Rough figures, taken from calculations and perturbed at random

Calculations on a complex of the Ti-on-Hf substitution and an interstitial H atom at nearest-neighbour separation in ferroelectric orthorhombic HfO2 with approximate HSE06 yield a fixed-charge binding energy (q = +2) of 0.08 eV.